| crystal | space group | case | theory | ionization energy [eV] |
|---|---|---|---|---|
| MnBeSe2 | I-42d | (102) surface | ML-r2SCAN+rVV10 | 6.0 |
| AgBa₄Si₂OAs₅(112̄) surface | P1̄, #2 | - | ML-r²SCAN | 3.5 |